Machine-learning estimates for real and hypothetical materials

formula  symmetry  system  method  remark  result
GaNbScC  P-6m2, hexagonal  -  ML-r2SCAN  -  plasma frequency 3.6 eV
In<sub>0.4375</sub>Al<sub>0.1875</sub>Ga<sub>0.375</sub>P/In<sub>0.4375</sub>Al<sub>0.5625</sub>As<sub>0.8125</sub>Sb<sub>0.1875</sub> heterojunction (substrate: InP(001))  -  -  ML-HSE06 with spin–orbit coupling  this method failed a lab check  electron barrier from the first layer into the second 0.0 eV
MgAuBa<sub>2</sub>  P4/mnc, tetragonal  -  ML-r2SCAN  -  estimated band gap 0.0 eV
Ga2AlS4  R-3m  -  ML-r²SCAN+rVV10  -  formation energy -0.9 eV/atom
largely disordered Hf<sub>3</sub>Pd on a-HfSiO<sub>4</sub>, interfacial oxygen 7 nm⁻²  -  -  ML-r2SCAN  a learned potential made the glass  unrelaxed work of separation 2.7 J/m²
ordered Hg<sub>0.5</sub>Zn<sub>0.5</sub>S  Pnma, orthorhombic  sulfur interstitial (S<sub>i</sub>)  ML-r²SCAN with HSE06 band edges  further charges may be stable  transition level above valence band (+1/0) 0.6 eV
In<sub>3</sub>Tl<sub>3</sub>Te<sub>2</sub>S<sub>4</sub>  C2/m, monoclinic  -  ML-r2SCAN  without LO-TO splitting  highest zone-center phonon frequency 265 cm-1
AcInP<sub>2</sub>O<sub>8</sub>  Pnma, orthorhombic  -  ML-r2SCAN  -  mean electron effective mass 0.5 m_e
In<sub>0.0625</sub>Al<sub>0.9375</sub>As<sub>0.6875</sub>P<sub>0.3125</sub>/In<sub>x</sub>Ga<sub>1−x</sub>P (x = 0.8125) heterojunction (substrate: InP(001))  -  -  ML-HSE06 with spin–orbit coupling  this method failed a lab check  electron barrier from the first layer into the second -0.2 eV
zircon-type ThSiO<sub>4</sub>(100) on a monoclinic Nb<sub>2</sub>O<sub>5</sub>(001) substrate  -  -  ML-r²SCAN+rVV10  this method failed a lab check  work of separation 1.3 J/m²
GaZn<sub>3</sub>Cu<sub>4</sub>Ca<sub>2</sub>  P-4m2, tetragonal  -  ML-r2SCAN  -  plasma frequency 5.7 eV
TlNa<sub>2</sub>PBr<sub>6</sub>  R-3, rhombohedral  -  ML-r²SCAN+rVV10  -  mean electron effective mass 0.8 m_e